Estimated by a model fitted to DFT

## orthorhombic Pd2B (010) deposited on rhombohedral NaInS2 (10-14)
ML-predicted r²SCAN+rVV10 results
remark: this method failed a lab check: work of separation
ideal work of separation: 1.02 J/m^2

## orthorhombic SrSn (010) deposited on trigonal calcium metaantimonate (10-11)
ML-predicted r²SCAN+rVV10 results
remark: this method failed a lab check: work of separation
ideal work of separation: 1.6 J/m^2

## Pa-3 PdSb2(100) on P6/mmm LaZn5(0001)
ML-predicted r²SCAN+rVV10 results
ideal work of separation: 1.77 J/m^2

## cubic cobalt aluminide (110) deposited on cubic aluminum (111)
ML-predicted r²SCAN+rVV10 results
ideal work of separation: 3.12 J/m^2

## orthorhombic dicobalt silicide (101) deposited on tetragonal bismuth oxychloride (001)
ML-predicted r²SCAN+rVV10 results
remark: this method failed a lab check: work of separation
ideal work of separation: 0.72 J/m^2

## Pnma TiSi(001) on P-3m1 CaZn2As2(0001)
ML-predicted r²SCAN+rVV10 results
remark: this method failed a lab check: work of separation
ideal work of separation: 1.48 J/m^2

## cubic nickel disilicide (110) deposited on cubic PrPt2 (100)
ML-predicted r²SCAN+rVV10 results
ideal work of separation: 2.93 J/m^2

## Pm-3m NiAl(111) on P63/mmc AlTi4N3(0001)
ML-predicted r²SCAN+rVV10 results
ideal work of separation: 4.6 J/m^2

## cubic zirconia (111) deposited on trigonal Ge2As2Te5 (0001)
ML-predicted r²SCAN+rVV10 results
ideal work of separation: 0.3 J/m^2

## cubic SmRh (110) deposited on orthorhombic gallium (111)
ML-predicted r²SCAN+rVV10 results
ideal work of separation: 2.45 J/m^2

## orthorhombic strontium zirconate (010) deposited on tetragonal barium tungstate (001)
ML-predicted r²SCAN+rVV10 results
ideal work of separation: 1.42 J/m^2

## tetragonal pentatantalum trisilicide (110) deposited on tetragonal pentatungsten trisilicide (110)
ML-predicted r²SCAN+rVV10 results
ideal work of separation: 5.72 J/m^2

## Im-3m Ta(100) on R-3m KNdTe2(0001)
ML-predicted r²SCAN+rVV10 results
remark: this method failed a lab check: work of separation
ideal work of separation: 0.37 J/m^2

## rhombohedral tellurium trioxide (01-12) deposited on orthorhombic magnesium dititanate (110)
ML-predicted r²SCAN+rVV10 results
ideal work of separation: 1.98 J/m^2

## tetragonal iron platinum (001) deposited on rhombohedral cuprous chromite (1-102)
ML-predicted r²SCAN+rVV10 results
remark: this method failed a lab check: work of separation
ideal work of separation: 2.14 J/m^2

## hexagonal Ta2GaC (0001) deposited on cubic silver (111)
ML-predicted r²SCAN+rVV10 results
ideal work of separation: 3.39 J/m^2